Fm-3m KF(100) on P4mm BaTiO3(210), fit 3
functional: ML-r2SCAN+rVV10 with HSE06 band edges
hole barrier from the film into the substrate: -3.53 eV

ML TiS3/TiN (100)
functional: ML-r2SCAN+rVV10 with HSE06 band edges
remark: this method failed a lab check
Ec − EF at the interface: 0.08 eV